formula	symmetry	functional	remark	result
LaMoN₂	Pnma	ML-HSE	-	predicted band gap 0.00 eV
(110) NaGaS₂ surface	I4̄2d	ML-r²SCAN	-	ionization potential 6.04 eV
Rh₃GaPt₄	Pca2₁	ML-r²SCAN	-	plasma frequency 3.57 eV
Sc₈Ag₂Zn	C2/m	ML-r²SCAN	without LO-TO splitting	highest zone-center phonon frequency 253 cm⁻¹